| Compound | Space group | Method | Remark | Result |
|---|---|---|---|---|
| BaSi on SiGe(110) | - | ML-r2SCAN with HSE06 band edges | this method failed a lab check | n-type Schottky barrier 0.73 eV |
| amorphous SiO2/HfO2 with an oxide layer of 75% Ce and 25% Nb | - | ML-r2SCAN | a learned potential made the glass; this method failed a lab check; the HfO2 is largely crystalline | threshold voltage shift -0.467 V |
| LaNiF$_{5}$ | C2/c, monoclinic | ML-r2SCAN+U | without LO-TO splitting | highest Γ-point phonon frequency 535 cm-1 |
| a-Ti$_{45}$Ni$_{27}$Cu$_{8}$B$_{20}$ (at.%) | - | ML-r2SCAN | a learned potential made the glass | formation energy E$_{f}$ -0.30 eV atom⁻¹ |